Approximate values from a learned model

We ran ML-r²SCAN on CsTlGeF6 (No. 149) and found that its electron effective mass m* is 1.00 m_0. We ran ML-r2SCAN+rVV10 on SrSb2 (Pc) and found that its electron effective mass m* is 0.33 m_0. When RbVP2O7 (No. 14) is calculated with ML-r2SCAN+U, the electron effective mass m* is 11.9 m_0. We ran ML-r²SCAN on ZnZrO3 (R3m) and found that its electron effective mass m* is 0.47 m_0. When TiZn16Sn8Pt7O48 (P31m) is calculated with ML-r²SCAN, the electron effective mass m* is 0.54 m_0. When K2LaPuO6 (No. 146) is calculated with ML-r2SCAN+U, the electron effective mass m* is 19.8 m_0. We ran ML-r2SCAN+rVV10 on C4H8SnGe2O8S (No. 2) and found that its electron effective mass m* is 2.49 m_0. We ran ML-r2SCAN+rVV10 on ZrO(NO3)2 (P21) and found that its electron effective mass m* is 5.2 m_0. We ran ML-r2SCAN+rVV10 on Cs2NaKBr4 (P2/m) and found that its electron effective mass m* is 0.39 m_0. When CaZrS3 (No. 221) is calculated with ML-r2SCAN+rVV10, the electron effective mass m* is 0.34 m_0. When LuZrO3 (No. 9) is calculated with ML-r2SCAN+U, the electron effective mass m* is 2.74 m_0. When Mg2SnCl6 (No. 162) is calculated with ML-r2SCAN+rVV10, the electron effective mass m* is 1.00 m_0. We ran ML-r²SCAN on Na2Al2O(PO4)2 (No. 2) and found that its electron effective mass m* is 0.52 m_0. When NaRhSeO (R3m) is calculated with ML-r²SCAN, the electron effective mass m* is 0.61 m_0. When GaGeSbO6 (P42nm) is calculated with ML-r2SCAN+U, the electron effective mass m* is 0.260 m_0. We ran ML-r²SCAN on CdAlLaO4 (No. 82) and found that its electron effective mass m* is 0.47 m_0. When B10H15As5Cu2TeI2 (No. 2) is calculated with ML-r2SCAN+rVV10, the electron effective mass m* is 1.62 m_0. We ran ML-r2SCAN+rVV10 on Sr10MgTe2P6Se24 (No. 82) and found that its electron effective mass m* is 0.97 m_0. When N19H16ClIr (C2) is calculated with ML-r2SCAN+rVV10, the electron effective mass m* is 20.8 m_0. When AgP2AsO8 (P-3m1) is calculated with ML-r²SCAN, the electron effective mass m* is 0.66 m_0. We ran ML-r²SCAN on LiAgNpSe3 (No. 1) and found that its electron effective mass m* is 10.4 m_0. We ran ML-r2SCAN+rVV10 on Rb3Al2As3 (No. 119) and found that its electron effective mass m* is 0.29 m_0. When ScAs3Se6 (No. 166) is calculated with ML-HSE06 + spin-orbit coupling, the electron effective mass m* is 0.261 m_0. We ran ML-r2SCAN+U on Cu2Co3O5 (No. 160) and found that its electron effective mass m* is 1.56 m_0. We ran ML-r²SCAN on La2ZnReO6 (No. 225) and found that its electron effective mass m* is 2.63 m_0. We ran ML-r²SCAN on ZnBeSi2O6 (Ibam) and found that its electron effective mass m* is 0.51 m_0. When SbOCl (P21/c) is calculated with ML-r²SCAN, the electron effective mass m* is 0.85 m_0. We ran ML-r²SCAN on CaCd4O5 (No. 187) and found that its electron effective mass m* is 0.189 m_0. When Sc6AtO12 (R-3) is calculated with ML-r²SCAN, the electron effective mass m* is 3.3 m_0. We ran ML-r2SCAN+rVV10 on Nb3SeCl7 (No. 156) and found that its electron effective mass m* is 3.8 m_0. When Ra2CrCo2AgBr12 (P-1) is calculated with ML-r2SCAN+U+rVV10, the electron effective mass m* is 12.3 m_0. When LiP3H4 (No. 21) is calculated with ML-r²SCAN, the electron effective mass m* is 0.72 m_0.